Learned estimates of DFT results for possibly hypothetical materials.

Calculations on 1L-SnO/CoSi$_{2}$(111) with ML-r²SCAN+rVV10 with HSE06 band edges (remark: this method failed a lab check) yield an electron barrier of 1.58 eV.
With ML-r²SCAN+rVV10 with HSE06 band edges, we obtain for 1L-WSSe (S side down)/Ti$_{2}$CCl$_{2}$ (remark: this method failed a lab check) an electron barrier of 0.72 eV.
With ML-r²SCAN+rVV10 with HSE06 band edges, we obtain for 1L-ZrS$_{2}$/Ni(100) (remark: this method failed a lab check) an electron barrier of 0.54 eV.
With ML-r²SCAN+rVV10 with HSE06 band edges, we obtain for 1L-ZrSe$_{3}$/NiTe$_{2}$ (remark: this method failed a lab check) an electron barrier of 0.41 eV.
With ML-r²SCAN+rVV10 with HSE06 band edges, we obtain for 1L-PbI$_{2}$/Re(0001) (remark: this method failed a lab check) an electron barrier of -0.09 eV.
With ML-r²SCAN+rVV10 with HSE06 band edges, we obtain for 1L-BiOBr/Re(10-10) (remark: this method failed a lab check) an electron barrier of -0.48 eV.
With ML-r²SCAN+rVV10 with HSE06 band edges, we obtain for 1L-InSe/Sb(0001) (remark: this method failed a lab check) an electron barrier of 0.39 eV.
Calculations on 1L-WS$_{2}$/Ni(100) with ML-r²SCAN+rVV10 with HSE06 band edges (remark: this method failed a lab check) yield an electron barrier of 0.86 eV.
Calculations on 1L-antimonene/Cu(110) with ML-r²SCAN+rVV10 with HSE06 band edges (remark: this method failed a lab check) yield an electron barrier of 0.67 eV.
Calculations on 1L-GaTe/CoSi$_{2}$(111) with ML-r²SCAN+rVV10 with HSE06 band edges (remark: this method failed a lab check) yield an electron barrier of 1.27 eV.
Calculations on 1L-GaSe/Rh(100) with ML-r²SCAN+rVV10 with HSE06 band edges (remark: this method failed a lab check) yield an electron barrier of 1.09 eV.
Calculations on 1L-α-In$_{2}$Se$_{3}$ (tetrahedral In down)/Pd(110) with ML-r²SCAN+rVV10 with HSE06 band edges (remark: this method failed a lab check) yield an electron barrier of 0.51 eV.
Calculations on 1L-ZrNCl/Pd(100) with ML-r²SCAN+rVV10 with HSE06 band edges (remark: this method failed a lab check) yield an electron barrier of 0.20 eV.
With ML-r²SCAN+rVV10 with HSE06 band edges, we obtain for 1L-GaTe/Rh(111) (remark: this method failed a lab check) an electron barrier of 0.87 eV.
Calculations on 1L-MoSSe (Se side down)/Ta$_{2}$Se with ML-r²SCAN+rVV10 with HSE06 band edges (remark: this method failed a lab check) yield an electron barrier of 0.41 eV.
Calculations on 1L-MoSi$_{2}$N$_{4}$/PdBi$_{2}$ with ML-r²SCAN+rVV10 with HSE06 band edges (remark: this method failed a lab check) yield an electron barrier of 0.16 eV.